Rough figures, taken from calculations and perturbed at random

beta-Ga2O3 (space group C2/m), Al on Ga's site next to N on O's site / approximate HSE06 (remark: Al_Ga–N_O(+5) may not be converged; the host may rearrange around Al_Ga–N_O(+5)) / binding energy (positive if they attract) (Al_Ga(0) + N_O(+4) + h⁺ → Al_Ga–N_O(+5)): 0.03 eV